Estimates, from a fitted model

Columns: ML-estimated coefficient of thermal conductivity [W/(m K)]; ML-estimated Debye temperature [K]
YCuSO: 2.53 351
Be4KSbO7: 4.26 661
Er2Yb2Lu2Si6O4.2Se16.8: 1.38 219
Zn3Ga0.4In1.6S6: 3.29 287
Li2Er2Cd8Co6O21: 2.13 373
Al2Eu5Sb6: 1.25 196
YbYLi2F8: 2.94 402
BiLiTe2: 0.70 175
Ia-3d In3Fe5O12: 7.8 504
Ho0.1Sc0.9F3: 6.0 447
FeSbSe: 5.9 407
PbK2Br6: 0.478 123
Si3S2: 12.9 391
Co2TeSe2 (I4/mmm, No. 139): 5.5 262
Sr2.93Ga0.07Al2Si3O12H0.28: 3.07 624
RuSb3: 4.72 269